Note: every value here is a machine-learned estimate of the named method's result; none was calculated or measured. Some random noise has been added.

Using ML-r2SCAN meta-GGA, we find that the relaxed work of separation for the aluminum(001)/vanadium nitride (001) boundary decorated with oxygen at a coverage of 2/3 ML (remark: not checked against measurements) is about 0.7 J/m^2.
The pairing energy (neutral pair from neutral constituents, positive = bound) for a chromium–molybdenum defect pair (Cr(Ce)–Moᵢ) in ceria (CeO₂), according to ML-HSE06 hybrid DFT, is 3.5 eV.
With the ML-HSE06 hybrid DFT functional, the pairing energy (neutral pair from neutral constituents, positive means attraction) for Fe on the Si site neighboring Sc on the Si site (FeSi–ScSi) in zinc-blende SiGe (alloy in an ordered configuration) works out to about 0.5 eV.
The table lists the ML-HSE06 hybrid DFT binding energy (positive if they attract) (between neutral defects) for the complex formed by a Pt dopant on a Zn site and a Ta dopant on a Ga site in indium gallium zinc oxide (InGaZnO₄) (No. 10, alloy with ordered site occupancy) as 0.7 eV.
When a nitrogen–tungsten defect pair (N$_{\mathrm{Ge}}$–W$_{\mathrm{i}}$) in diamond-cubic germanium (Fd$\bar{3}$m) is treated with ML-HSE06 hybrid DFT, the E$_b$ (neutral pair from neutral constituents, energy cost of separating the pair) is 3.4 eV.
The entry for tetragonal zirconia-type hafnium oxide (101) covered first with magnesium at a dose of 1.1e15 cm^-2 and then with titanium nitride (001) (remark: not checked against measurements) records the ML-r2SCAN meta-GGA relaxed separation work as 0.6 J/m^2.
Note on a vacancy with one Ga on neighbouring lattice sites in diamond-cubic Ge (Fd-3m) after capturing tungsten at an interstitial site: neutral-interstitial binding energy with ML-HSE06 hybrid DFT is 2.96 eV.
At the ML-r2SCAN meta-GGA level, the interface segregation energy (referenced to the dopant inside the semiconductor, negative if the best interface site attracts it) for the zirconium interstitial where lutetium monosilicide (CrB type) meets SiGe(001) (remark: an idealized interface) is -1.8 eV.
Question: For a single Be3V defect in silicon after capturing an extra zirconium atom between lattice sites (remark: all defects neutral), what is the binding energy of the added interstitial in ML-HSE06 hybrid DFT? Answer: about 3.0 eV.
For the complex binding energy (neutral defects, energy cost of separating the pair) for interstitial Mn next to interstitial Pd in diamond cubic Si (Fd-3m), the ML-HSE06 hybrid DFT value is 1.0 eV.
The ML-r²SCAN+rVV10 functional places the relaxed separation work for the gallium(010)/cobalt monosilicide (001) interface after the addition of sulfur at a coverage of 0.62 ML (remark: this method has passed no lab check, and failed one on pairs that react) at about 1.5 J/m^2.
For a Hf–Al defect pair (Hf_{Mo}–Al_{Mo}) in molybdenite (molybdenum(IV) sulfide) (P6_3/mmc, no. 194), the E_bind for neutral defects (positive = bound) expected from ML-HSE06 hybrid DFT is about 0.7 eV.
Modelling the Ca_Ge–Y_Ge center in diamond-cubic Ge (Fd-3m) with ML-HSE06 hybrid DFT, one finds that the binding energy (positive if they attract) (between neutral defects) is 2.4 eV.
ML-HSE06 hybrid DFT predicts the complex binding energy for neutral pair from neutral constituents (energy cost of separating the pair) for a pair made of germanium-site fluorine and germanium-site arsenic (F$_{\mathrm{Ge}}$–As$_{\mathrm{Ge}}$) in zincblende Si$_{0.5}$Ge$_{0.5}$ (alloy with ordered site occupancy) to be 1.10 eV.
[ML-r2SCAN meta-GGA] The interface segregation energy (referenced to the dopant inside the semiconductor, negative if the best interface site attracts it) for an extra hafnium atom between lattice sites at the plane of contact between molybdenum (bcc) and silicon(111) (remark: an idealized interface) is about -3.03 eV.
